Compound & Space group & Theory & Debye temperature T$_{D}$ [K] \\
\hline
ErRh2Si2 & I4/mmm & ML-r²SCAN & 434 \\
CaCu$_{2}$Sb$_{2}$ & P4/nmm & ML-r²SCAN & 211 \\
Ag2Au6Sn & C2/m & ML-r²SCAN & 147 \\
BiGaTiS5 & Pnma & ML-r²SCAN+rVV10 & 253 \\
NaCoHP2O7 & P1 & ML-r²SCAN+U & 499 \\
GdPdZn & Pnma & ML-r²SCAN & 199 \\
LiCrV2S4 & P3m1 & ML-r²SCAN & 463 \\
La3N2 & R-3m & ML-r²SCAN & 199 \\
Zr$_{2}$PdPt$_{16}$ & R3m & ML-r²SCAN & 270 \\
Mo$_{4}$Ag$_{5}$Ca & P4/mmm & ML-r²SCAN & 288 \\
K2NiGeO4 & P2/m & ML-r²SCAN+U & 513 \\
Ca2AgGa & Amm2 & ML-r²SCAN & 206 \\
Ca3Al2Ge3O12 & Ia-3d & ML-r²SCAN & 680 \\
BiAlZrTe6 & Cmm2 & ML-r²SCAN & 154 \\
Ca$_{2}$AgAu & Pmc2$_{1}$ & ML-r²SCAN & 197 \\
O$_{5}$Ag$_{2}$Te$_{2}$ & Cmmm & ML-r²SCAN & 208 \\